Estimates for ideal, clean interfaces

I4/mmm TiH$_{2}$(112) deposited on P4$_{2}$/mnm TiO$_{2}$(110) / ML-estimated r2SCAN+rVV10 (remark: this method failed a lab check: work of separation) / work of separation: 1.89 J m-2
P6$_{3}$/mmc V$_{2}$AlC(0001) deposited on P6$_{3}$/mmc NiAs(10-10) / ML-estimated r2SCAN+rVV10 / work of separation: 3.68 J m-2
P6$_{3}$/mmc Mo$_{2}$GaC(10-12) deposited on P6$_{3}$/mmc MoTe$_{2}$(0001) / ML-estimated r2SCAN+rVV10 (remark: this method failed a lab check: work of separation) / work of separation: 0.94 J m-2
P4/mmm CoPt(101) deposited on P-42$_{1}$c Pd$_{4}$Se(100) / ML-estimated r2SCAN+rVV10 / work of separation: 3.17 J m-2
Pm-3m TmMg(100) on Fd-3m YPt2(100) / ML-estimated r2SCAN+rVV10 / work of separation: 3.74 J m-2
Pm-3m SrMg(110) deposited on P4/mbm Nb$_{3}$Si$_{2}$(110) / ML-estimated r2SCAN+rVV10 / work of separation: 2.37 J m-2
P6$_{3}$/mmc Cd(10-10) deposited on P6$_{3}$/mmc Sr(10-11) / ML-estimated r2SCAN+rVV10 / work of separation: 1.41 J m-2
interface between Pd(111) and Pd-ended PdCoO$_{2}$(0001) / ML-estimated r2SCAN+rVV10 (remark: this method has passed no lab check, and failed one on pairs that react) / work of separation: 4.03 J m-2
Fm-3m La(111) deposited on Fm-3m CsH(100) / ML-estimated r2SCAN+rVV10 (remark: this method failed a lab check: work of separation) / work of separation: 0.64 J m-2
Cmcm YGe(111) deposited on Fm-3m Ag(100) / ML-estimated r2SCAN+rVV10 / work of separation: 1.84 J m-2
P6/mmm YGa$_{2}$(0001) deposited on I4/mmm Gd$_{2}$BiO$_{2}$(101) / ML-estimated r2SCAN+rVV10 / work of separation: 2.28 J m-2
I4/mmm TiAl$_{3}$(101) deposited on C2/m In$_{2}$Si$_{2}$O$_{7}$(110) / ML-estimated r2SCAN+rVV10 (remark: this method failed a lab check: work of separation) / work of separation: 2.65 J m-2
Pm-3n Nb$_{3}$Te(110) deposited on Pm-3m TiIr$_{3}$(110) / ML-estimated r2SCAN+rVV10 / work of separation: 6.18 J m-2
Pmmn Cu$_{3}$Ge(001) deposited on P6$_{3}$mc ZnO(11-20) / ML-estimated r2SCAN+rVV10 (remark: this method failed a lab check: work of separation) / work of separation: 1.17 J m-2
P4$_{2}$/mnm IrO$_{2}$(101) deposited on P6$_{3}$/mmc Ti(10-11) / ML-estimated r2SCAN+rVV10 / work of separation: 6.87 J m-2
Cmcm CrB(021) deposited on Fd-3m C(111) / ML-estimated r2SCAN+rVV10 (remark: this method failed a lab check: work of separation) / work of separation: 6.34 J m-2
R-3m RbTmO$_{2}$(10-14) deposited on Pm-3m K$_{3}$OI(110) / ML-estimated r2SCAN+rVV10 / work of separation: 0.28 J m-2
Fd-3m Si(100) deposited on Cmcm DyCl$_{3}$(001) / ML-estimated r2SCAN+rVV10 / work of separation: 0.3 J m-2
P-43m Cu$_{3}$NbSe$_{4}$(100) deposited on Fd-3m Ge(100) / ML-estimated r2SCAN+rVV10 / work of separation: 0.79 J m-2
Pnma NiSi(011) on Fm-3m Al(111) / ML-estimated r2SCAN+rVV10 / work of separation: 2.18 J m-2
P-62m Pt$_{2}$Ge(10-11) deposited on Pm-3m Ni$_{3}$Ge(100) / ML-estimated r2SCAN+rVV10 / work of separation: 4.16 J m-2
P6$_{3}$mc MgTe(11-20) deposited on I4/mmm Sr$_{2}$ZnN$_{2}$(001) / ML-estimated r2SCAN+rVV10 / work of separation: 0.89 J m-2
I-4 Zr3Te(100) on P63/mmc Mg(0001) / ML-estimated r2SCAN+rVV10 / work of separation: 1.7 J m-2
Pm-3m MgAu(111) deposited on F-43m GaAs(111)B / ML-estimated r2SCAN+rVV10 (remark: this method failed a lab check: work of separation) / work of separation: 1.6 J m-2
Pm-3m HfRu(110) deposited on Fm-3m Mg$_{2}$Si(111) / ML-estimated r2SCAN+rVV10 (remark: this method failed a lab check: work of separation) / work of separation: 1.85 J m-2
Pbcn FeAl$_{3}$Si$_{2}$(110) deposited on Im-3m Li(110) / ML-estimated r2SCAN+rVV10 / work of separation: 1.76 J m-2
Pmmn RuB$_{2}$(100) deposited on I4/mmm NbPd$_{3}$(101) / ML-estimated r2SCAN+rVV10 / work of separation: 4.97 J m-2
Pmmn RuB$_{2}$(100) deposited on I222 Ag$_{2}$BaSnS$_{4}$(010) / ML-estimated r2SCAN+rVV10 (remark: this method failed a lab check: work of separation) / work of separation: 1.51 J m-2
P6$_{3}$/mmc WSe$_{2}$(0001) deposited on Fm-3m Rb$_{2}$S(111) / ML-estimated r2SCAN+rVV10 / work of separation: 0.22 J m-2
Pmn2$_{1}$ Cu$_{2}$MgSiSe$_{4}$(010) deposited on C2/c GdNbO$_{4}$(22-1) / ML-estimated r2SCAN+rVV10 / work of separation: 0.73 J m-2
Im-3m Ta(110) on Pmmn Cu3Ge(100) / ML-estimated r2SCAN+rVV10 / work of separation: 3.75 J m-2
Ca(001) on N-ended TaN(0001) (tungsten carbide structure) / ML-estimated r2SCAN+rVV10 (remark: this method has passed no lab check, and failed one on pairs that react) / work of separation: 4.12 J m-2